| Formula | Method | Remark | Result |
|---|---|---|---|
| AlAs0.125Sb0.875/Al0.875Ga0.125Sb, strained to InP (001) | ML-HSE06 with spin–orbit coupling | this method failed a lab check | barrier height for holes going from AlAs0.125Sb0.875 to Al0.875Ga0.125Sb -0.16 eV |
| Ge0.9375Sn0.0625/Si0.8125Ge0.1875, strained to Si0.40625Ge0.59375 (001) | ML-HSE06 with spin–orbit coupling | this method failed a lab check | barrier height for holes going from Ge0.9375Sn0.0625 to Si0.8125Ge0.1875 0.79 eV |
| AlSb/Zn0.125Cd0.875S, strained to Hg0.25Mg0.75Se (001) | ML-HSE06 with spin–orbit coupling | this method failed a lab check | barrier height for holes going from AlSb to Zn0.125Cd0.875S 1.76 eV |
| Ge/GaAs0.625P0.375 on GaAs0.0625P0.9375(001) | ML-HSE06 with spin–orbit coupling | this method failed a lab check | barrier height for holes going from Ge to GaAs0.625P0.375 0.84 eV |
| In0.125Al0.875As/In0.5Al0.5As, strained to InP (110) | ML-HSE06 with spin–orbit coupling | this method failed a lab check | barrier height for holes going from In0.125Al0.875As to In0.5Al0.5As -0.08 eV |
| GaAs0.75P0.25/In0.0625Al0.9375As0.625P0.375, strained to GaAs0.1875P0.8125 (001) | ML-HSE06 with spin–orbit coupling | this method failed a lab check | barrier height for holes going from GaAs0.75P0.25 to In0.0625Al0.9375As0.625P0.375 0.60 eV |
| InP/GaAs0.375Sb0.625, strained to In0.9375Ga0.0625P (001) | ML-HSE06 with spin–orbit coupling | this method failed a lab check | barrier height for holes going from InP to GaAs0.375Sb0.625 -0.97 eV |
| In0.75Ga0.25As/In0.75Al0.125Ga0.125As0.875P0.125 on InP(001) | ML-HSE06 with spin–orbit coupling | this method failed a lab check | barrier height for holes going from In0.75Ga0.25As to In0.75Al0.125Ga0.125As0.875P0.125 0.13 eV |
| In0.5Al0.5As0.8125Sb0.1875/Hg0.4375Mg0.5625Se, strained to GaSb (001) | ML-HSE06 with spin–orbit coupling | this method failed a lab check | barrier height for holes going from In0.5Al0.5As0.8125Sb0.1875 to Hg0.4375Mg0.5625Se 0.88 eV |
| GaAs0.375Sb0.625/In0.375Al0.625As0.625Sb0.375 on In0.125Al0.875Sb(001) | ML-HSE06 with spin–orbit coupling | this method failed a lab check | barrier height for holes going from GaAs0.375Sb0.625 to In0.375Al0.625As0.625Sb0.375 0.43 eV |
| Al0.0625Ga0.9375Sb/In0.75Al0.25As0.75Sb0.25 on GaSb(001) | ML-HSE06 with spin–orbit coupling | this method failed a lab check | barrier height for holes going from Al0.0625Ga0.9375Sb to In0.75Al0.25As0.75Sb0.25 0.44 eV |
| In0.6875Al0.3125As/In0.5Ga0.5P, strained to In0.1875Al0.8125As (001) | ML-HSE06 with spin–orbit coupling | this method failed a lab check | barrier height for holes going from In0.6875Al0.3125As to In0.5Ga0.5P 0.41 eV |
| Cd0.625Mg0.375S/AlAs, strained to GaAs (110) | ML-HSE06 with spin–orbit coupling | this method failed a lab check | barrier height for holes going from Cd0.625Mg0.375S to AlAs -1.38 eV |
| In0.1875Al0.8125As/AlAs0.5625Sb0.4375, strained to GaP (001) | ML-HSE06 with spin–orbit coupling | this method failed a lab check | barrier height for holes going from In0.1875Al0.8125As to AlAs0.5625Sb0.4375 -0.58 eV |
| Ge/In0.375Al0.625P, strained to GaAs (001) | ML-HSE06 with spin–orbit coupling | this method failed a lab check | barrier height for holes going from Ge to In0.375Al0.625P 1.38 eV |
| ZnTe/AlAs on InP(001) | ML-HSE06 with spin–orbit coupling | this method failed a lab check | barrier height for holes going from ZnTe to AlAs 0.48 eV |
| Al0.125Ga0.875N/ZnO, strained to GaN (0001) | ML-HSE06 with spin–orbit coupling | this method failed a lab check | barrier height for holes going from Al0.125Ga0.875N to ZnO -0.19 eV |
| In0.25Ga0.75P/Si0.125Ge0.875, strained to GaP (001) | ML-HSE06 with spin–orbit coupling | this method failed a lab check | barrier height for holes going from In0.25Ga0.75P to Si0.125Ge0.875 -1.02 eV |
| In0.5625Ga0.4375As/In0.8125Al0.1875As on InP(110) | ML-HSE06 with spin–orbit coupling | this method failed a lab check | barrier height for holes going from In0.5625Ga0.4375As to In0.8125Al0.1875As -0.01 eV |
| Zn0.25Cd0.75S0.5Te0.5/GaSb, strained to InP (001) | ML-HSE06 with spin–orbit coupling | this method failed a lab check | barrier height for holes going from Zn0.25Cd0.75S0.5Te0.5 to GaSb -1.21 eV |
| GaAs/In0.125Al0.375Ga0.5P, strained to AlP0.75Sb0.25 (001) | ML-HSE06 with spin–orbit coupling | this method failed a lab check | barrier height for holes going from GaAs to In0.125Al0.375Ga0.5P 0.59 eV |
| In0.5Al0.125Ga0.375As/In0.25Al0.75As0.8125Sb0.1875 on In0.375Al0.625As(001) | ML-HSE06 with spin–orbit coupling | this method failed a lab check | barrier height for holes going from In0.5Al0.125Ga0.375As to In0.25Al0.75As0.8125Sb0.1875 0.07 eV |
| Zn0.6875Cd0.3125Se/Hg0.6875Zn0.3125S0.75Se0.25 on GaAs(001) | ML-HSE06 with spin–orbit coupling | this method failed a lab check | barrier height for holes going from Zn0.6875Cd0.3125Se to Hg0.6875Zn0.3125S0.75Se0.25 -0.01 eV |
| In0.5Al0.5As/Zn0.4375Cd0.5625Se, strained to Al0.6875Ga0.3125Sb (110) | ML-HSE06 with spin–orbit coupling | this method failed a lab check | barrier height for holes going from In0.5Al0.5As to Zn0.4375Cd0.5625Se 0.65 eV |